Surrogate-model predictions

Within estimated HSE06, a vacancy of O next to interstitial C in monoclinic ZrO2 (space group P21/c) is found to have an Eb (> 0 is attractive) for V_O²⁺ + Cᵢ²⁻ → (V_O-Cᵢ)⁰ of 3.17 eV.
Within ML-HSE06, a pair made of the Cl interstitial and Cl on the O site (Clᵢ–Cl_O) in rutile SnO₂ (space group No. 136) is found to have an Eb (> 0 is attractive) for Fermi level at the conduction band minimum of -0.22 eV.
Within estimated HSE06, a pair made of Na on the Ga site and As on the Ga site (Na_Ga–As_Ga) in GaN is found to have an Eb (> 0 is attractive) for Fermi level at the valence band maximum of 0.76 eV.
Within ML-predicted HSE06, a pair made of the Cu interstitial and N on the O site (Cuᵢ–N_O) in alpha-quartz GeO₂ is found to have an Eb (> 0 is attractive) for neutral pair from neutral constituents of 3.25 eV.
Within ML-HSE06, a pair made of the Ni interstitial and Sc on the Hf site (Niᵢ–Sc_Hf) in baddeleyite-type HfO₂ is found to have an Eb (> 0 is attractive) for Fermi level in the middle of the gap of 0.57 eV.
Cl on Si's site next to Li on Si's site in 4H-SiC (space group P63mc) was studied in ML-estimated HSE06, where its Eb (> 0 is attractive) for Cl_Si²⁺ + Li_Si²⁻ → (Cl_Si-Li_Si)⁰ equals 3.33 eV.
A pair made of Ti on the O site and Re on the Ti site (Ti_O–Re_Ti) in tetragonal SrTiO₃ was studied in surrogate HSE06, where its Eb (> 0 is attractive) for Re_Ti⁺ + Ti_O⁴⁺ → (Re_Ti-Ti_O)⁵⁺ equals 0.44 eV.
Within estimated HSE06, a pair made of the H interstitial and the F interstitial (Hᵢ–Fᵢ) in Si is found to have an Eb (> 0 is attractive) for Fᵢ⁺ + Hᵢ⁻ → (Fᵢ-Hᵢ)⁰ of 1.57 eV.
Within ML-predicted HSE06, a pair made of an O vacancy and Re on the Mg site (V_O–Re_Mg) in MgO is found to have an Eb (> 0 is attractive) for neutral pair from neutral constituents of 0.87 eV.
A pair made of the N interstitial and S on the As site (Nᵢ–S_As) in GaAs was studied in ML-predicted HSE06, where its Eb (> 0 is attractive) for neutral pair from neutral constituents equals 1.53 eV.
Within ML-HSE06, a pair made of the Cl interstitial and Zr on the Ga site (Clᵢ–Zr_Ga) in monoclinic Ga₂O₃ is found to have an Eb (> 0 is attractive) for Zr_Ga⁺ + Clᵢ⁺ → (Zr_Ga-Clᵢ)²⁺ of -0.18 eV.
Within surrogate HSE06, a pair made of the N interstitial and Nb on the Ga site (Nᵢ–Nb_Ga) in InGaZnO₄ (space group No. 10) (ordered alloy structure) is found to have an Eb (> 0 is attractive) for Fermi level at the conduction band minimum of 1.51 eV.